Task: estimate the ML-DFT (r2SCAN) result for Ba2SrH6 [P42/mnm].
Answer: electronic permittivity by r2SCAN 3.58

Task: estimate the ML-DFT (r2SCAN) result for ScY3S6 [P-1].
Answer: electronic permittivity 6.03

Task: estimate the ML-hybrid DFT (HSE06) result for BiP4O12 [C2/c].
Answer: electronic permittivity 3.53

Q: What does ML-DFT (r2SCAN) give for LiYAlSnF11 [C2/m]?
A: The electronic permittivity is 2.04.

Q: What does ML-HSE06, on the structure from r²SCAN+U give for Ba4Sr2Ca3W3S18 [I4/mmm]?
A: The electronic permittivity is 5.33.

Q: What does ML-r²SCANh give for Sn3Ge18B6N20O18 [R-3]?
A: The electronic permittivity is 3.62.

Q: What does ML-hybrid DFT (HSE06) give for ZrOSF6 [Cmcm]?
A: The electronic permittivity is 2.24.

Task: estimate the ML-DFT (r2SCAN) result for Mg2HgCdS4 [Pmm2].
Answer: electronic permittivity by r2SCAN 4.98

Q: What does ML-DFT (r2SCAN) give for LiCaNb3O6 [P-6c2]?
A: The electronic permittivity is 8.1.

Q: What does ML-DFT (r2SCAN) give for SrCa2Ti2O7 [Cmc21]?
A: The electronic permittivity is 4.84.

Task: estimate the ML-DFT (r2SCAN) result for SrMgSi2O6 [C2/c].
Answer: electronic permittivity 2.84

Q: What does ML-HSE06, on the structure from r²SCAN+U give for MnSb2O6 [P42/mnm]?
A: The electronic permittivity is 4.09.